Learned estimates of DFT results (not simulated directly)

Calculations on the InAsSb (31.25% Sb)/AlGaSb (25% Al) interface on InAs(001) with ML-HSE06 + SOC (remark: this method failed a lab check) yield a CBO (Al0.25Ga0.75Sb − InAs0.6875Sb0.3125) of 1.01 eV. Calculations on Si0.4375Ge0.5625/Si0.71875Ge0.28125 on Si(001) with ML-HSE06 + SOC (remark: this method failed a lab check) yield a CBO (Si0.71875Ge0.28125 − Si0.4375Ge0.5625) of -0.11 eV. Calculations on the GaAsSb (25% Sb)/AlP interface on GaAs(001) with ML-HSE06 + SOC (remark: this method failed a lab check) yield a CBO (AlP − GaAs0.75Sb0.25) of -0.38 eV. With ML-HSE06 + SOC, we obtain for the ZnTe/Al0.9375Ga0.0625P0.625Sb0.375 interface on InP(110) (remark: this method failed a lab check) a CBO (Al0.9375Ga0.0625P0.625Sb0.375 − ZnTe) of -0.63 eV. With ML-HSE06 + SOC, we obtain for the In0.3125Ga0.6875As0.625P0.375/GaAs interface on GaAs0.625P0.375(110) (remark: this method failed a lab check) a CBO (GaAs − In0.3125Ga0.6875As0.625P0.375) of 0.11 eV. Calculations on In0.125Al0.1875Ga0.6875Sb/Zn0.875Mg0.125Te on ZnTe(001) with ML-HSE06 + SOC (remark: this method failed a lab check) yield a CBO (Zn0.875Mg0.125Te − In0.125Al0.1875Ga0.6875Sb) of 0.48 eV. Calculations on Al0.875Ga0.125As/Al0.4375Ga0.5625As on AlAs0.8125P0.1875(110) with ML-HSE06 + SOC (remark: this method failed a lab check) yield a CBO (Al0.4375Ga0.5625As − Al0.875Ga0.125As) of 0.24 eV. With ML-HSE06 + SOC, we obtain for Zn0.875Mg0.125S/Zn0.3125Cd0.6875S on InP(001) (remark: this method failed a lab check) a CBO (Zn0.3125Cd0.6875S − Zn0.875Mg0.125S) of -0.57 eV. Calculations on the AlAsSb (12.5% Sb)/InAlAs (6.25% In) interface on GaAs(001) with ML-HSE06 + SOC (remark: this method failed a lab check) yield a CBO (In0.0625Al0.9375As − AlAs0.875Sb0.125) of 0.07 eV. Calculations on the InGaP (31.25% In)/InGaP (25% In) interface on GaAs(001) with ML-HSE06 + SOC (remark: this method failed a lab check) yield a CBO (In0.25Ga0.75P − In0.3125Ga0.6875P) of -0.01 eV. With ML-HSE06 + SOC, we obtain for the In0.625Ga0.375As0.9375P0.0625/InGaAs (56.25% In) interface on InP(001) (remark: this method failed a lab check) a CBO (In0.5625Ga0.4375As − In0.625Ga0.375As0.9375P0.0625) of 0.02 eV. Calculations on the InGaAs (68.75% In)/In0.5Al0.4375Ga0.0625As0.875Sb0.125 interface on InP(001) with ML-HSE06 + SOC (remark: this method failed a lab check) yield a CBO (In0.5Al0.4375Ga0.0625As0.875Sb0.125 − In0.6875Ga0.3125As) of 0.54 eV. With ML-HSE06 + SOC, we obtain for the InAlAs (31.25% In)/In0.4375Al0.5625As0.625P0.375 interface on InP(001) (remark: this method failed a lab check) a CBO (In0.4375Al0.5625As0.625P0.375 − In0.3125Al0.6875As) of -0.04 eV. Calculations on the In0.5Al0.5As0.875P0.125/Al0.3125Ga0.6875As0.75Sb0.25 interface on InP(001) with ML-HSE06 + SOC (remark: this method failed a lab check) yield a CBO (Al0.3125Ga0.6875As0.75Sb0.25 − In0.5Al0.5As0.875P0.125) of 0.02 eV. With ML-HSE06 + SOC, we obtain for the In0.8125Ga0.1875As0.5625P0.4375/In0.625Al0.1875Ga0.1875As interface on InP(001) (remark: this method failed a lab check) a CBO (In0.625Al0.1875Ga0.1875As − In0.8125Ga0.1875As0.5625P0.4375) of 0.06 eV. Calculations on the InGaAs (62.5% In)/Al0.75Ga0.25As0.6875Sb0.3125 interface on InP(001) with ML-HSE06 + SOC (remark: this method failed a lab check) yield a CBO (Al0.75Ga0.25As0.6875Sb0.3125 − In0.625Ga0.375As) of 0.96 eV. With ML-HSE06 + SOC, we obtain for the ZnCdSe (43.75% Zn)/In0.9375Ga0.0625As0.3125P0.6875 interface on In0.875Al0.125P(001) (remark: this method failed a lab check) a CBO (In0.9375Ga0.0625As0.3125P0.6875 − Zn0.4375Cd0.5625Se) of -0.05 eV. Calculations on the InAsSb (6.25% Sb)/In0.8125Ga0.1875As0.5Sb0.5 interface on Ge(110) with ML-HSE06 + SOC (remark: this method failed a lab check) yield a CBO (In0.8125Ga0.1875As0.5Sb0.5 − InAs0.9375Sb0.0625) of 0.15 eV. With ML-HSE06 + SOC, we obtain for the GaAs/In0.25Al0.5625Ga0.1875As interface on Al0.875Ga0.125P(110) (remark: this method failed a lab check) a CBO (In0.25Al0.5625Ga0.1875As − GaAs) of -0.27 eV. Calculations on the Zn0.875Cd0.125Se0.1875Te0.8125/GaAsSb (93.75% Sb) interface on InP(001) with ML-HSE06 + SOC (remark: this method failed a lab check) yield a CBO (GaAs0.0625Sb0.9375 − Zn0.875Cd0.125Se0.1875Te0.8125) of -0.22 eV. Calculations on In0.3125Al0.6875P/GaAs on GaAs(110) with ML-HSE06 + SOC (remark: this method failed a lab check) yield a CBO (GaAs − In0.3125Al0.6875P) of -0.05 eV. With ML-HSE06 + SOC, we obtain for In0.25Ga0.75As0.1875Sb0.8125/AlAs0.3125Sb0.6875 on InP(001) (remark: this method failed a lab check) a CBO (AlAs0.3125Sb0.6875 − In0.25Ga0.75As0.1875Sb0.8125) of 0.26 eV. With ML-HSE06 + SOC, we obtain for Al0.375Ga0.625As0.6875P0.3125/Si0.71875Ge0.28125 on Si0.78125Ge0.21875(001) (remark: this method failed a lab check) a CBO (Si0.71875Ge0.28125 − Al0.375Ga0.625As0.6875P0.3125) of -0.31 eV. Calculations on the GaAs/Zn0.5625Cd0.4375S0.9375Te0.0625 interface on InP0.9375Sb0.0625(110) with ML-HSE06 + SOC (remark: this method failed a lab check) yield a CBO (Zn0.5625Cd0.4375S0.9375Te0.0625 − GaAs) of 0.17 eV. With ML-HSE06 + SOC, we obtain for the SiGe (75% Ge)/Al0.875Ga0.125As0.9375P0.0625 interface on GaAs(110) (remark: this method failed a lab check) a CBO (Al0.875Ga0.125As0.9375P0.0625 − Si0.25Ge0.75) of 0.10 eV. Calculations on the InGaAs (12.5% In)/Al0.375Ga0.625As0.9375Sb0.0625 interface on GaAs(001) with ML-HSE06 + SOC (remark: this method failed a lab check) yield a CBO (Al0.375Ga0.625As0.9375Sb0.0625 − In0.125Ga0.875As) of 0.43 eV. With ML-HSE06 + SOC, we obtain for the GaAsP (75% P)/MgS interface on GaAs(001) (remark: this method failed a lab check) a CBO (MgS − GaAs0.25P0.75) of 0.37 eV. With ML-HSE06 + SOC, we obtain for the Ge/In0.0625Al0.875Ga0.0625As interface on GaAs(001) (remark: this method failed a lab check) a CBO (In0.0625Al0.875Ga0.0625As − Ge) of 0.06 eV. With ML-HSE06 + SOC, we obtain for the Ge/GaAsP (37.5% P) interface on AlAs0.625P0.375(001) (remark: this method failed a lab check) a CBO (GaAs0.625P0.375 − Ge) of 0.18 eV. Calculations on the InAsP (12.5% P)/Al0.625Ga0.375As0.6875P0.3125 interface on GaAs(001) with ML-HSE06 + SOC (remark: this method failed a lab check) yield a CBO (Al0.625Ga0.375As0.6875P0.3125 − InAs0.875P0.125) of 0.74 eV. Calculations on In0.0625Al0.0625Ga0.875N/Al0.25Ga0.75N on Al0.5625Ga0.4375N(0001) with ML-HSE06 + SOC (remark: this method failed a lab check) yield a CBO (Al0.25Ga0.75N − In0.0625Al0.0625Ga0.875N) of 0.41 eV. Calculations on GaAs0.875P0.125/In0.125Ga0.875As0.125Sb0.875 on AlP0.3125Sb0.6875(110) with ML-HSE06 + SOC (remark: this method failed a lab check) yield a CBO (In0.125Ga0.875As0.125Sb0.875 − GaAs0.875P0.125) of 0.64 eV.